Machine-learning estimates, not calculations

According to surrogate r2SCAN meta-GGA, diffusion of interstitial tin in fluorite-type CaF$_{2}$ (net charge +4) has a migration barrier of 2.67 eV.

According to ML-r2SCAN meta-GGA, diffusion of interstitial arsenic in bulk 2H-WS$_{2}$ (singly negative) has a migration barrier of 0.98 eV.

According to estimated HSE06 hybrid DFT, diffusion of interstitial cobalt in 4H-SiC (singly positive) has a migration barrier of 2.29 eV.

According to ML-estimated r2SCAN meta-GGA, diffusion of interstitial manganese in zinc-blende CdTe (doubly positive) has a migration barrier of 0.56 eV.

According to estimated r2SCAN meta-GGA, V$_\text{Si}$-mediated Sb$_\text{Si}$ diffusion in C54 TiSi$_{2}$ has a migration barrier of 1.06 eV.

According to ML-predicted r2SCAN meta-GGA, diffusion of interstitial tin in monoclinic ZrO$_{2}$ (doubly positive) has a migration barrier of 2.28 eV.

At the estimated HSE06 hybrid DFT level, diffusion of interstitial boron in ordered zinc-blende SiGe (triply positive) shows a migration barrier of 0.65 eV.

According to ML-predicted r2SCAN meta-GGA, vanadium migration by the interstitial mechanism in GaAs (F-43m) (zinc-blende, charge +1) has a migration barrier of 0.95 eV.

At the surrogate r2SCAN meta-GGA level, diffusion of interstitial chromium in wurtzite BeO (triply positive) shows a migration barrier of 2.05 eV.

At the ML-estimated r2SCAN meta-GGA level, diffusion of interstitial niobium in bixbyite Sc$_{2}$O$_{3}$ (doubly positive) shows a migration barrier of 2.4 eV.

At the ML-estimated r2SCAN meta-GGA level, V$_\text{Nb}$-mediated Ru$_\text{Nb}$ diffusion in bcc Nb shows a migration barrier of 1.57 eV.

According to surrogate r2SCAN meta-GGA, Sn migration by the vacancy mechanism in Ge (Fd-3m) (diamond-cubic, on Ge's site, paired with a vacancy of Ge, charge +2) has a migration barrier of 1.35 eV.